- 1L-TiS$_3$ contacted by Cu(111): ML-r2SCAN+rVV10 with HSE06 band edges (remark: this method failed a lab check) electron barrier height 0.2 eV
- 1L-PdSe$_2$ contacted by Ru(0001): ML-r2SCAN+rVV10 with HSE06 band edges (remark: this method failed a lab check) electron barrier height 1.1 eV
- 1L-MoSe$_2$ contacted by Ti$_2$CCl$_2$: ML-r2SCAN+rVV10 with HSE06 band edges (remark: this method failed a lab check) electron barrier height 0.9 eV
- 1L-GaTe contacted by Cr(100): ML-r2SCAN+rVV10 with HSE06 band edges (remark: this method failed a lab check) electron barrier height 1.0 eV